## CaRbZr2As4 (calcium rubidium zirconium arsenide) [P2/m]
ML-r2SCAN+rVV10 results
ħω_p: 2.7 eV

## Rb2LiAl2BiF12 [Fm-3m]
ML-r2SCAN meta-GGA results
effective mass of electrons: 4 m_e

## Sr2Sn [Pnma], neutral Sn vacancy, Sn-rich
ML-r2SCAN meta-GGA results
E_f: 3.1 eV

## Ac2GaN3 [P2/m]
ML-r2SCAN meta-GGA results
static dielectric constant κ: 44

## interface of Al0.125Ga0.875P with In0.25Ga0.75P, coherently strained to (001)-oriented In0.25Ga0.75As
ML-HSE06+SOC results
remark: this method failed a lab check
ΔE_c (In0.25Ga0.75P relative to Al0.125Ga0.875P): 0.2 eV

## ZnHf(BO3)2 [R-3], (10-14) facet
ML-r2SCAN+rVV10 results
E_surf: 1.1 J m⁻²

## Al0.0625Ga0.9375As/In0.125Al0.6875Ga0.1875As0.125P0.875 on GaAs(001)
ML-HSE06+SOC results
remark: this method failed a lab check
ΔE_c (In0.125Al0.6875Ga0.1875As0.125P0.875 relative to Al0.0625Ga0.9375As): -0.1 eV

## Sr4Mg3Ga5 [P63/mmc], (0001) surface
ML-r2SCAN+rVV10 results
E_surf: 0.7 J m⁻²

## Cr3Ru intermetallic [Pm-3n], (110) facet
ML-r2SCAN meta-GGA results
workfunction: 4.1 eV

## Cs7La3Cd2Ge11 (cesium lanthanum cadmium germanide) [P-1], at T = 300 K
ML-r2SCAN meta-GGA results
isotopically pure lattice thermal conductivity: 0.4 W/m·K

## monoclinic LaVO4 (011)/rhombohedral Ti2O3 (0001) stack
ML-r2SCAN+rVV10 results
remark: this method failed a lab check
work of separation per unit area: 1.7 J m⁻²

## glassy Li0.64Sn0.27W0.09O1.13
ML-r2SCAN+rVV10 results
remark: a learned potential made the glass
Young's modulus: 89 GPa

## NiMnPt6 intermetallic [Fm-3m]
ML-r2SCAN meta-GGA results
predicted band-gap energy: 0.0 eV

## Ba2ZrTiF12 (barium zirconium titanium fluoride) [P-31c]
ML-HSE06 hybrid DFT results
clamped-ion dielectric permittivity ε(∞): 2.3

## Nb5Al6 intermetallic [Cmmm]
ML-r2SCAN meta-GGA results
predicted band-gap energy: 0.0 eV

## Y2Pt2S7 [Fd-3m]
ML-r2SCAN, quasi-harmonic to first order results
mean linear thermal expansion coefficient at 300 K from r2SCAN: 8 ppm/K

## amorphous Al65Si29Mg6 oxide
ML-r2SCAN meta-GGA results
remark: a learned potential made the glass
predicted bandgap with tail states: 4.3 eV

## interface of β-Al1.25In0.25Ga0.5O3 with β-Al1.5Ga0.5O3, coherently strained to (001)-oriented β-Ga2O3
an ML model of a dielectric-dependent hybrid+SOC results
remark: this method failed a lab check
ΔE_v (β-Al1.25In0.25Ga0.5O3 relative to β-Al1.5Ga0.5O3): 0.1 eV

## glassy silicon magnesium boron oxynitride (Si0.77Mg0.14B0.09O0.218N1.065)
ML-r2SCAN+rVV10 results
remark: a learned potential made the glass
density (d): 2.9 g/cm^3

## brüggenite (Ca(IO3)2·H2O)
ML-r2SCAN meta-GGA results
effective mass (holes): 6 m_e

## amorphous Ta0.7Mg0.3O2.05/Si interface
ML-r2SCAN with hybrid band edges, after melting in r2SCAN results
remark: this method failed a lab check
ΔE_c (Ta0.7Mg0.3O2.05 relative to Si): 0.9 eV

## Cu2MgSnSe4 [I-4], Mg vacancy, in the growth that favours it most
ML-r2SCAN with HSE06 band edges results
remark: further charges may be stable
formation energy ΔE_f with the Fermi level at the center of the bandgap: 1.2 eV

## Co/AlN (000-1) interface
ML-r2SCAN meta-GGA results
interfacial energy: 3.3 J m⁻²

## ZrNi6Ge6 (zirconium nickel germanide) [P6/mmm]
ML-r2SCAN meta-GGA results
remark: without LO-TO splitting
highest-frequency Γ mode without LO–TO splitting: 315 1/cm